bilayer VGaS4 by ML-r²SCAN+rVV10 (remark: this method failed a lab check) => separation energy per unit area 0.27 J/m^2
bilayer Mg2As2Se5 by ML-r²SCAN+rVV10 (remark: this method failed a lab check) => separation energy per unit area 0.29 J/m^2
bilayer Nb3TeCl7 by ML-r²SCAN+rVV10 (remark: this method failed a lab check) => separation energy per unit area 0.24 J/m^2
bilayer Nb2LiF12 by ML-r²SCAN+rVV10 (remark: this method failed a lab check) => separation energy per unit area 0.28 J/m^2